Machine-learning estimates, not calculations

Task: estimate the estimated r2SCAN result for the 0 state of C substituting O and migrating via a O vacancy in Sc2O3 (bixbyite).
Answer: migration barrier 2.36 eV

Task: estimate the surrogate HSE06 result for a nearest-neighbor pair of Te replacing an As atom and F on the As site in CuAu-I ordered InGaAs2 (P-4m2) (an ordered alloy) (remark: shallow levels aren't counted).
Answer: distance of the +3/+1 level below the conduction band 0.54 eV